Surrogate-model predictions

With estimated r2SCAN+rVV10, we obtain for hexagonal Hf5Ge3(0001) with a hexagonal Mg(0001) overlayer a work of separation of 2.2 J/m².
With estimated r2SCAN+rVV10, we obtain for hexagonal Os(10-10) with a tetragonal NbPd3(101) overlayer a work of separation of 6.12 J/m².
With estimated r2SCAN+rVV10, we obtain for orthorhombic SrNbO3(010) with a rhombohedral Ni3Se2(10-11) overlayer a work of separation of 1.58 J/m².
With estimated r2SCAN+rVV10, we obtain for Pbcn Mo2C(010) on Cmc21 MoP2(010) a work of separation of 3.15 J/m².
Calculations on the IrO2(101)/Al(111) interface with estimated r2SCAN+rVV10 (remark: this method has passed no lab check, and failed one on pairs that react) yield a work of separation of 4.22 J/m².
With estimated r2SCAN+rVV10, we obtain for RuAl(110) on NaF(001) (rock salt structure) (remark: this method failed a lab check: a work of adhesion's change between two substrates) a work of separation of 0.36 J/m².
Calculations on Pm-3n Mo3Ga(100) on Im-3m Cr(100) with estimated r2SCAN+rVV10 yield a work of separation of 4.08 J/m².
With estimated r2SCAN+rVV10, we obtain for rhombohedral LaCuO2(11-20) with an orthorhombic TaB(001) overlayer (remark: this method failed a lab check: work of separation) a work of separation of 2.06 J/m².
With estimated r2SCAN+rVV10, we obtain for cubic Al(100) with a tetragonal Zr3Ge(100) overlayer a work of separation of 3.15 J/m².
With estimated r2SCAN+rVV10, we obtain for trigonal SiTe2(0001) with a hexagonal VP(10-10) overlayer a work of separation of 0.89 J/m².
Calculations on orthorhombic Hf3AlN(021) with a tetragonal V3B2(100) overlayer with estimated r2SCAN+rVV10 yield a work of separation of 4.88 J/m².
Calculations on cubic Nb(111) with a rhombohedral MoB2(10-14) overlayer with estimated r2SCAN+rVV10 yield a work of separation of 4.02 J/m².
Calculations on P63/mmc Nb2GaC(0001) on I4/mmm TiH2(112) with estimated r2SCAN+rVV10 yield a work of separation of 3.12 J/m².
With estimated r2SCAN+rVV10, we obtain for F-43m CdTe(110) on Fm-3m K2Te(110) a work of separation of 0.42 J/m².
Calculations on P-6m2 WN(10-10) on Pnma GdAlO3(001) with estimated r2SCAN+rVV10 (remark: this method failed a lab check: work of separation) yield a work of separation of 1.62 J/m².
With estimated r2SCAN+rVV10, we obtain for monoclinic CuAl(11-2) with a cubic Na(110) overlayer a work of separation of 1.25 J/m².
Calculations on cubic RbI(110) with a tetragonal K2PtCl4(001) overlayer with estimated r2SCAN+rVV10 yield a work of separation of 0.26 J/m².
Calculations on cubic CaS(100) with a hexagonal Al5C3N(0001) overlayer with estimated r2SCAN+rVV10 yield a work of separation of 0.58 J/m².
Calculations on orthorhombic BaTiO3(010) with a cubic Co2FeAl(110) overlayer with estimated r2SCAN+rVV10 (remark: this method failed a lab check: work of separation) yield a work of separation of 1.35 J/m².
With estimated r2SCAN+rVV10, we obtain for Fm-3m LaS(100) on Pm-3m ZrIr3(110) a work of separation of 2.79 J/m².
Calculations on hexagonal SrPd5(0001) with a cubic VIr3(111) overlayer with estimated r2SCAN+rVV10 yield a work of separation of 4.39 J/m².
Calculations on Pmn21 Cu2CdSiS4(010) on P-3m1 HfSe2(0001) with estimated r2SCAN+rVV10 yield a work of separation of 0.31 J/m².
With estimated r2SCAN+rVV10, we obtain for Pm-3m TiIr3(111) on Fm-3m HfO2(111) (remark: this method failed a lab check: work of separation) a work of separation of 1.53 J/m².
With estimated r2SCAN+rVV10, we obtain for P-3m1 Hf2N2S(01-11) on F-43m BeSe(110) a work of separation of 0.94 J/m².
With estimated r2SCAN+rVV10, we obtain for Cmcm Hf3AlN(010) on Pm-3m ZrRh3(110) a work of separation of 5.41 J/m².
With estimated r2SCAN+rVV10, we obtain for cubic AgCl(100) with a cubic Ca4Al6O13(100) overlayer a work of separation of 0.84 J/m².
Calculations on I-42d CuAlTe2(103) on P-3m1 CaMg2N2(0001) with estimated r2SCAN+rVV10 yield a work of separation of 0.62 J/m².
Calculations on cubic Cs2TeBr6(100) with a tetragonal ZnAl2Se4(100) overlayer with estimated r2SCAN+rVV10 yield a work of separation of 0.15 J/m².
With estimated r2SCAN+rVV10, we obtain for Sc(0001) on Ga-ended Ti2GaC(0001) (211 MAX structure) (remark: this method has passed no lab check, and failed one on pairs that react) a work of separation of 3.41 J/m².
With estimated r2SCAN+rVV10, we obtain for P63/mmc La(0001) on P-3m1 NiTe2(0001) a work of separation of 2.39 J/m².
With estimated r2SCAN+rVV10, we obtain for Pa-3 PdSb2(111) on P63/mmc Zn(10-10) a work of separation of 1.98 J/m².
With estimated r2SCAN+rVV10, we obtain for the C-terminated Ti3AlC(111)/Mo(110) interface (remark: this method has passed no lab check, and failed one on pairs that react) a work of separation of 5.39 J/m².